Lu2Cu2O2SeS [P4mm], (110) surface | ML-DFT (r2SCAN) | ionization potential: 4.02 eV
CsYS2(10-14) surface [R-3m] | ML-r2SCAN+rVV10 | ionization potential: 4.52 eV
Si3W2O12(0001) surface [R-3] | ML-DFT (r2SCAN) | ionization potential: 8.88 eV
LaCd8Ga3Ag4S16(11-1) surface [P21/m] | ML-DFT (r2SCAN) | ionization potential: 5.74 eV
TiCl2 [P63/mmc], (0001) surface | ML-r2SCAN+D4 | ionization potential: 4.32 eV
K2Na2SiO4(110) surface [Ibam] | ML-DFT (r2SCAN) | ionization potential: 2.99 eV
Mg2AlVN4(010) surface [Pmn21] | ML-DFT (r2SCAN) | ionization potential: 4.53 eV
LiCdInSe3 [Cm], (010) surface | ML-DFT (r2SCAN) | ionization potential: 6.14 eV
Ir7As5Te2Se9(010) surface [P1] | ML-DFT (r2SCAN) | ionization potential: 5.17 eV
BiCuSe2(01-18) surface [R-3m] | ML-DFT (r2SCAN) | ionization potential: 4.74 eV
Cs2LiAgS2(110) surface [Cmcm] | ML-r2SCAN+rVV10 | ionization potential: 2.93 eV
CaGa2O4 [C2], (11-1) surface | ML-DFT (r2SCAN) | ionization potential: 6.11 eV
Cu(HSeO4)2(11-2) surface [P21/c] | ML-r2SCAN+U+rVV10 | ionization potential: 8.52 eV
Mo(N3)6(10-10) surface [P-3] | ML-r2SCAN+rVV10 | ionization potential: 6.82 eV
ordered Cs0.5K0.5Li2Sb(010) surface [Pmm2] | ML-r2SCAN+rVV10 | ionization potential: 1.68 eV
SrIn2N2(10-12) surface [P63/mmc] | ML-DFT (r2SCAN) | ionization potential: 3.32 eV
MgSiAs2 [C222], (201) surface | ML-DFT (r2SCAN) | ionization potential: 5.34 eV
CdS(110) surface [F-43m] | ML-r2SCAN+rVV10 | ionization potential: 6.25 eV
Ca2VO3 [P-3m1], (10-12) surface | ML-r2SCAN+U | ionization potential: 1.74 eV
Ca3Sr2Ge2N6(010) surface [C2/c] | ML-DFT (r2SCAN) | ionization potential: 2.67 eV
NaBe6Zn3BSe9S2(102) surface [P-1] | ML-r2SCAN+rVV10 | ionization potential: 5.82 eV
LiTiCr2SO8(001) surface [P4122] | ML-DFT (r2SCAN) | ionization potential: 5.70 eV
P2Te2Se(0001) surface [R-3m] | ML-r2SCAN+rVV10 | ionization potential: 4.89 eV
MgCd2S3 [Cmc21], (110) surface | ML-r2SCAN+D4 | ionization potential: 6.63 eV
NaAg3Cu12O8(0001) surface [R-3m] | ML-r2SCAN+U | ionization potential: 5.06 eV
Na4CrAsO6(24-1) surface [C2] | ML-r2SCAN+U | ionization potential: 3.74 eV
Rb2TeO4(001) surface [I4/mmm] | ML-DFT (r2SCAN) | ionization potential: 4.02 eV
Ca2SSe [P63/mmc], (0001) surface | ML-r2SCAN+rVV10 | ionization potential: 5.62 eV
Ba4N2HI(11-20) surface [R-3m] | ML-r2SCAN+rVV10 | ionization potential: 2.72 eV
NaLiRuF6(11-2) surface [C2/c] | ML-r2SCAN+U+rVV10 | ionization potential: 6.65 eV
Ca3SbGaO3(201) surface [P21] | ML-DFT (r2SCAN) | ionization potential: 3.63 eV
SrAg2GeS4(010) surface [I222] | ML-DFT (r2SCAN) | ionization potential: 5.49 eV